Estimates for ideal, clean interfaces

Bi (01-12) with a LaMg (110) overlayer by ML-r²SCAN+rVV10 => ideal work of separation (W_sep) 1.75 J/m^2
tetragonal GeO2 (101) with a TaB (010) overlayer by ML-r²SCAN+rVV10 (remark: this method failed a lab check: work of separation) => ideal work of separation (W_sep) 4.31 J/m^2